Estimates, from a fitted model

# ML-estimated formation enthalpy [eV atom⁻¹]; ML-estimated atomic volume [Å³]
PrB3 is -0.55 12.3
K2Ru is 0.25 44
Li2O5 is -0.8 9.7
NaAlAg2CO5 is -1.7 12.4
hexagonal CuHg3 [P63/mmc] is 0.01 19.6
orthorhombic Ge2S3 [Pnma] is -0.43 23
Sr2Tl is -0.39 39
Sr3Y2Si3F24 is -4.0 13.1
Na6Sc21S34Cl is -2.1 21
Ag(CuS)2 is -0.22 17.0
Cs6HoFe3O9 is -2.0 21
CdCl (cadmium monochloride) is -1.0 26
Nb0.7P0.3H1.5 is -0.38 9.1
ErH3 (erbium trihydride) is -0.62 9.2
GdCoPO is -2.1 15.0
SmH4I3O11 is -1.0 13.3
Sc0.7Ta0.3C is -0.8 12.1
orthorhombic Y3Sn4 [Cmcm] is -0.78 26
Ti0.995Mg0.005O2 is -3.3 10.7
Ir7V3 is -0.40 13.8
Cu3S4 is -0.22 17.3
Ti2N2O is -2.1 11.1
Li2Mg2W3S12 is -0.9 23
monoclinic ScBr3 (scandium bromide) [C2/m] is -2.0 30
Ga0.67C0.55O0.45 is -0.9 12.4
tetragonal Ti0.62Hf0.38O2 [I41/amd] is -3.4 11.7
LuAu5 is -0.41 18.3
CsAuCl4 (cesium tetrachloroaurate) is -1.1 31
V2S3 is -1.1 16.3
PrP4 is -0.78 21
Y0.99Nd0.01H2.9 is -0.64 9.7
EuBMo3O12 is -2.4 13.9